Learned estimates of DFT results for possibly hypothetical materials (not first-principles results):

amorphous 62.9Al2O3·17.2BaO·9.5Ta2O5·10.3ZrO2; ML-r²SCAN with HSE06's shift (remark: a learned potential made the glass; this method failed a lab check); predicted Tauc gap: 5.3 eV
amorphous Zr0.87Al0.13O0.462N0.982; ML-r²SCAN with HSE06's shift (remark: a learned potential made the glass; this method failed a lab check); predicted Tauc gap: 2.8 eV
amorphous In38Lu26S36; ML-r²SCAN with HSE06's shift (remark: a learned potential made the glass; this method failed a lab check); predicted Tauc gap: 1.5 eV
amorphous Fe13Ge81Se6; ML-r²SCAN with HSE06's shift (remark: a learned potential made the glass; this method failed a lab check); predicted Tauc gap: 0.7 eV